{"compound": "Pu3Na6Si6Sb3Te12S8", "space_group": "No. 2", "method": "ML-r2SCAN+rVV10", "T_Debye [K]": 174}
{"compound": "TiCoLi2S4", "space_group": "No. 7", "system": "(010)-oriented surface", "method": "ML-r2SCAN", "estimated forbidden gap width at the crystal surface [eV]": 0.99}
{"compound": "SnAu4Y", "space_group": "No. 216", "method": "ML-r2SCAN", "interband contribution to ε2 at 1.5 eV": 41.2}
{"compound": "Y6BaGe3B6O24F2", "space_group": "No. 156", "method": "ML-r2SCAN", "hydrostatic charge coefficient dh (absolute value) [pC/N]": 1.15}